Approximate values from a learned model (not first-principles results).

compound, functional, estimated energy band gap [eV]
double perovskite Ba₂CoWO₆, ML-DFT (r2SCAN), 1.22